Approximate values from a learned model for real and hypothetical materials

At the ML-HSE06 level, CuHIn2S4 (space group No. 42) shows a below-gap reflectance of 0.166.